Output of a DFT surrogate for real and hypothetical materials.

* SrNi2Ir [Pmmn]: ML-r²SCAN formation energy -0.15 eV per atom